Surrogate-model predictions

Task: estimate the estimated DFT-HSE06 result for a La substitutional on Al next to a Na interstitial (La_{Al}–Na_{i}) in wurtzite aluminium nitride.
Answer: binding energy (positive if they attract) (Fermi level at mid-gap) 0.26 eV

Q: What does ML-DFT-HSE06 give for an Ag substitutional next to a Be interstitial (Ag_{C}–Be_{i}) in diamond (carbon)?
A: The binding energy (positive if they attract) (Ag_C(0) + Be_i(+1) → Ag_C–Be_i(+1)) is 2.42 eV.

Q: What does ML-predicted DFT-r2SCAN give for interstitial Ru (Ru_{i}) diffusion in rhombohedral lithium metatantalate (R3c, rhombohedral) (rhombohedral, +1 charge state)?
A: The migration barrier is 2 eV.

Q: What does surrogate DFT-HSE06 give for a Ca substitutional on Ga next to a K interstitial (Ca_{Ga}–K_{i}) in wurtzite gallium mononitride?
A: The binding energy (positive if they attract) (Ca_Ga(0) + K_i(+1) → Ca_Ga–K_i(+1)) is 0.36 eV.

Task: estimate the surrogate DFT-HSE06 result for a N substitutional on O next to a Mn interstitial (N_{O}–Mn_{i}) in bixbyite yttrium(III) oxide (remark: shallow levels aren't counted).
Answer: transition level above valence band (+2/+1) 2.25 eV

Q: What does ML-estimated DFT-HSE06 give for an As substitutional on O next to a Na substitutional on Hf (As_{O}–Na_{Hf}) in monoclinic hafnium dioxide (remark: shallow levels aren't counted)?
A: The transition level above valence band (-2/-3) is 3.42 eV.

Task: estimate the ML-estimated DFT-HSE06 result for a K substitutional on Ga next to a Te substitutional on As (K_{Ga}–Te_{As}) in zincblende gallium monoarsenide (remark: shallow levels aren't counted).
Answer: transition level above valence band (+1/0) 0.22 eV

Task: estimate the ML-estimated DFT-HSE06 result for a Se substitutional on O next to a K interstitial (Se_{O}–K_{i}) in quartz (silicon(IV) oxide) (P3221, trigonal).
Answer: binding energy (positive if they attract) (Se_O(0) + K_i(-1) → Se_O–K_i(-1)) 0.97 eV

Task: estimate the ML-predicted DFT-HSE06 result for a Ge substitutional next to the vacancy (Ge_{Si}–V_{Si}) in diamond cubic elemental silicon (Fd-3m, cubic) (remark: shallow levels aren't counted).
Answer: transition level below conduction band (0/-1) 0.43 eV

Task: estimate the estimated DFT-HSE06 result for a La substitutional on Ga next to a Li interstitial (La_{Ga}–Li_{i}) in monoclinic gallia.
Answer: binding energy (positive if they attract) (between neutral defects) 0.14 eV

Q: What does ML-predicted DFT-HSE06 give for a Si substitutional on Zn next to a Sn substitutional on In (Si_{Zn}–Sn_{In}) in monoclinic indium gallium zinc oxide (P2/m, monoclinic) (compositionally ordered alloy)?
A: The binding energy (positive if they attract) (between neutral defects) is -0.65 eV.

Q: What does surrogate DFT-HSE06 give for Al on Ge's site next to Ca on Ge's site in rutile GeO2 (P42/mnm)?
A: The binding energy (positive if they attract) (Al_Ge(-1) + Ca_Ge(-2) → Al_Ge–Ca_Ge(-3)) is -0.84 eV.

Q: What does surrogate DFT-HSE06 give for an Ag substitutional on Mo next to a Cr interstitial (Ag_{Mo}–Cr_{i}) in 2H-molybdenum(IV) sulfide?
A: The binding energy (positive if they attract) (Ag_Mo(-1) + Cr_i(+1) → Ag_Mo–Cr_i(0)) is 2.08 eV.

Q: What does estimated DFT-HSE06 give for a Cu substitutional on Zn next to a Se substitutional on O (Cu_{Zn}–Se_{O}) in wurtzite zinc monoxide (P63mc, hexagonal) (remark: shallow levels aren't counted)?
A: The transition level below conduction band (+1/0) is 1.97 eV.

Q: What does ML-predicted DFT-HSE06 give for a C substitutional on O next to interstitial O (C_{O}–O_{i}) in bixbyite indium sesquioxide (remark: shallow levels aren't counted)?
A: The transition level above valence band (+5/+4) is 0.57 eV.

Task: estimate the ML-DFT-HSE06 result for a Zr substitutional on Ga next to a F interstitial (Zr_{Ga}–F_{i}) in zincblende gallium(III) antimonide (F-43m, cubic).
Answer: binding energy (positive if they attract) (Zr_Ga(+1) + F_i(-1) → Zr_Ga–F_i(0)) 0.56 eV

Q: What does surrogate DFT-HSE06 give for S on As's site next to Ta on In's site in CuAu-I ordered InGaAs2 (P-4m2) (an ordered alloy) (remark: shallow levels aren't counted)?
A: The transition level above valence band (+2/+1) is 0.07 eV.

Task: estimate the ML-predicted DFT-HSE06 result for a C substitutional on La next to a Na interstitial (C_{La}–Na_{i}) in hexagonal lanthanum(III) oxide.
Answer: binding energy (positive if they attract) (C_La(-4) + Na_i(+1) → C_La–Na_i(-3)) 1.52 eV

Q: What does surrogate DFT-HSE06 give for Cl on C's site next to interstitial Be in 4H-SiC (P63mc)?
A: The binding energy (positive if they attract) (Fermi level at mid-gap) is -0.17 eV.

Q: What does ML-DFT-HSE06 give for a Te substitutional on F next to an Y substitutional on Ca (Te_{F}–Y_{Ca}) in cubic calcium difluoride?
A: The binding energy (positive if they attract) (Fermi level at the conduction band's bottom) is 0.5 eV.

Task: estimate the estimated DFT-HSE06 result for a Br substitutional on N next to a P substitutional on N (Br_{N}–P_{N}) in β-trisilicon tetranitride (P63/m, hexagonal).
Answer: binding energy (positive if they attract) (Br_N(0) + P_N(0) → Br_N–P_N(0)) 0.37 eV

Task: estimate the ML-DFT-HSE06 result for a Re substitutional on Al next to a Zn substitutional on Al (Re_{Al}–Zn_{Al}) in sapphire (aluminium oxide) (remark: shallow levels aren't counted).
Answer: transition level below conduction band (+1/0) 4.73 eV

Q: What does estimated DFT-HSE06 give for Al on Hf's site next to As on Hf's site in HfSiO4 (I41/amd)?
A: The binding energy (positive if they attract) (Al_Hf(-1) + As_Hf(+1) → Al_Hf–As_Hf(0)) is 0.51 eV.

Task: estimate the estimated DFT-HSE06 result for the O vacancy next to a vanadium interstitial in cubic magnesium monoxide (Fm-3m, cubic).
Answer: binding energy (positive if they attract) (Fermi level at the conduction band's bottom) 1.34 eV